Neural-network predictions for possibly hypothetical materials.

Within ML-DFT-r2SCAN, Be3Ga2Si6O18 (P6/mcc, no. 192) (remark: without LO-TO splitting) is found to have a highest zone-center phonon frequency of 1249 cm-1.
Mg2NiSiO5 (C2/m, no. 12) was studied in ML-r2SCAN+U (remark: without LO-TO splitting), where its highest zone-center phonon frequency equals 960 cm-1.
Within ML-DFT-r2SCAN, ScAg3S3 (R-3, no. 148) (remark: without LO-TO splitting) is found to have a highest zone-center phonon frequency of 313 cm-1.
Within ML-DFT-r2SCAN, MgCu2Ge2 (I4/mmm, no. 139) (remark: without LO-TO splitting) is found to have a highest zone-center phonon frequency of 269 cm-1.
Zr5Se4 (I4/m, no. 87) was studied in ML-DFT-r2SCAN (remark: without LO-TO splitting), where its highest zone-center phonon frequency equals 241 cm-1.
Within ML-DFT-r2SCAN, RaYCuSeS2 (P422) (remark: without LO-TO splitting) is found to have a highest zone-center phonon frequency of 296 cm-1.
Ba2SrRuO6 (I4/m, no. 87) was studied in ML-DFT-r2SCAN (remark: without LO-TO splitting), where its highest zone-center phonon frequency equals 740 cm-1.
Within ML-DFT-HSE06, CaMgO2 (calcium magnesium dioxide) (P4/mmm, no. 123) (remark: without LO-TO splitting) is found to have a highest zone-center phonon frequency of 481 cm-1.
Within ML-r2SCAN+U, Sr4WO6 (I4_1/amd, no. 141) (remark: without LO-TO splitting) is found to have a highest zone-center phonon frequency of 657 cm-1.
Within ML-DFT-r2SCAN, BaNpSbO6 (P312) (remark: without LO-TO splitting) is found to have a highest zone-center phonon frequency of 657 cm-1.
MgCuSn2 (Cmcm) was studied in ML-DFT-r2SCAN (remark: without LO-TO splitting), where its highest zone-center phonon frequency equals 228 cm-1.
Within ML-r2SCAN+rVV10, CsGdF4 (P-1) (remark: without LO-TO splitting) is found to have a highest zone-center phonon frequency of 458 cm-1.